compound & symmetry & system & theory & remark & E_vac − E_VBM [eV] \\
\hline
SnGe3O8 & P-1 & (112) surface, from the bulk band edges & ML-HSE06 & - & 9.18 \\
BaFeS₄Sn & No. 4 & (1 0 0) surface plane, from the bulk band edges & ML-HSE06 & - & 5.89 \\
ordered Si₀.₂₅Sn₀.₇₅Ag₂Se₂S & No. 1 & (1 0 2̄) surface plane, from the bulk band edges & ML-HSE06 & - & 6.08 \\
Ba2ZnHfTe5 & Cmc21 & (100) surface, from the bulk band edges & ML-r2SCAN+rVV10 & - & 4.59 \\
CrSb(AsS4)2 & P21/m & (015) surface, from the bulk band edges & ML-r2SCAN+U & - & 5.72 \\
Mn₂O₁₀P₃ & No. 2 & (0 1 0) surface plane, from the bulk band edges & ML-HSE06 & - & 7.61 \\
MnNaO₄ & No. 109 & (1 1 0) surface plane, from the bulk band edges & ML-r2SCAN & - & 7.09 \\
AlTaO4 & P2/c & (11-1) surface, from the bulk band edges & ML-r2SCAN & - & 7.95 \\
GeIn₃Na₅P₆ & No. 215 & (1 1 0) surface plane, from the bulk band edges & ML-r2SCAN & - & 3.67 \\
AlFrO₂ & No. 227 & (3 3 1) surface plane, from the bulk band edges & ML-r2SCAN & - & 4.62 \\
S₅SnTm₂ & No. 44 & (1 0 0) surface plane, from the bulk band edges & ML-r2SCAN & 4f levels left out & 6.10 \\
Ba₃O₈Sb₂ & No. 166 & (011̄5) surface plane, from the bulk band edges & ML-r2SCAN & - & 6.64 \\
SrTi3O4 & P-1 & (11-2) surface, from the bulk band edges & ML-r2SCAN+U & - & 2.62 \\
BiO₅Tc & No. 2 & (1 1 2) surface plane, from the bulk band edges & ML-HSE06 & - & 8.26 \\
Hf₅O₁₃Sc₂ & No. 146 & (101̄1) surface plane, from the bulk band edges & ML-r2SCAN & - & 7.10 \\
Bi₂F₈Sr & No. 12 & (0 0 1) surface plane, from the bulk band edges & ML-r2SCAN & - & 6.93 \\
ordered LiIn₀.₅Al₀.₅Te₂ & No. 7 & (0 1 0) surface plane, from the bulk band edges & ML-HSE06 & - & 5.98 \\
AuBiS₂ & No. 11 & (0 0 1) surface plane, from the bulk band edges & ML-HSE06 & - & 5.80 \\
Ba2(Be2O4)(HAsO3)2·4H2O & P-1 & (100) surface, from the bulk band edges & ML-r2SCAN & - & 6.94 \\
Ba₂O₅S & No. 12 & (0 0 1) surface plane, from the bulk band edges & ML-HSE06 & - & 5.81 \\
Mg₄Nb₂O₉ & No. 14 & (0 0 1) surface plane, from the bulk band edges & ML-HSE06 & - & 7.59 \\
Ba₂O₆SrW & No. 119 & (0 0 1) surface plane, from the bulk band edges & ML-r2SCAN & - & 4.16 \\
BaGd₂O₅Zn & No. 140 & (1 1 2) surface plane, from the bulk band edges & ML-r2SCAN & - & 4.94 \\
LuRbSe₂ & No. 166 & (101̄1) surface plane, from the bulk band edges & ML-r2SCAN & - & 4.24 \\
okayamalite (B₂Ca₂O₇Si) & - & (1 0 0) surface plane, from the bulk band edges & ML-HSE06 & - & 7.11 \\
Mg4TeSe3 & Pmn21 & (010) surface, from the bulk band edges & ML-HSE06 & - & 6.68 \\
Al₂Ga₄O₉ & No. 12 & (1 3 1̄) surface plane, from the bulk band edges & ML-HSE06 & - & 8.58 \\
Ba₂BiC & No. 9 & (0 0 1) surface plane, from the bulk band edges & ML-r2SCAN & - & 2.49 \\
Mg₄N₁₂P₆Te & No. 1 & (1 0 4̄) surface plane, from the bulk band edges & ML-r2SCAN & - & 6.18 \\
trigonal F₆GeK₂ & - & (101̄8) surface plane, from the bulk band edges & ML-r2SCAN+rVV10 & - & 9.60 \\
Be₂H₂PRb & No. 63 & (1 3 0) surface plane, from the bulk band edges & ML-HSE06 & - & 4.94 \\
N₄OTa₂Ti & No. 51 & (0 0 1) surface plane, from the bulk band edges & ML-r2SCAN & - & 6.08 \\